Task: estimate the ML-r2SCAN+rVV10 result for AlGe<sub>2</sub>Te in P4/mmm, #123.
Answer: E-modulus 60 GPa